# A fitted model's guesses (not calculations)

| formula | space group | system | functional | remark | result |
|---|---|---|---|---|---|
| Ni3Zn22 | C2/m | - | ML-r2SCAN | - | formation energy per atom -0.1 eV per atom |
| BaGe(CoO3)2 | R-3 | at 300 K | ML-r2SCAN | - | isotopically pure κ_ph 15 W/(m K) |
| BaHg2O2Cl2 | P4/mbm | evaluated at temperature T = 300 K | ML-r2SCAN | - | isotopically pure κ_ph 1.2 W/(m K) |
| sodium yttrium pyrophosphate | P21/m | - | ML-r²SCANh | without LO-TO splitting | maximum zone-center phonon frequency (no LO-TO splitting) 1249 cm⁻¹ |
| guanidinium tribromocadmate | Cc | - | ML-r²SCAN and r²SCAN+rVV10 | - | ε(0) 5.7 |
| Sn3O2 | Cmme | O_Sn + Sn_O antisite pair, charge: 0 | ML-r2SCAN | - | site-exchange energy for two neighboring atoms 3.7 eV |
| AlxIn1−xSb (x = 0.9375)/CdS1−xTex (x = 0.125) heterostructure, strained to GaSb (001) | - | - | ML-HSE06 with spin–orbit coupling | this method failed a lab check | band offset VBM(Al0.9375In0.0625Sb) − VBM(CdS0.875Te0.125) 1.2 eV |
| Hf4MgSi2 | R-3m | (0001) surface | ML-r²SCAN+rVV10 | - | workfunction 3.6 eV |